# Surrogate-model predictions for materials that may not exist

We ran ML-r2SCAN meta-GGA on Rb6Ba2SrBr12 [R-3] and found that its shear modulus is 6.2 GPa.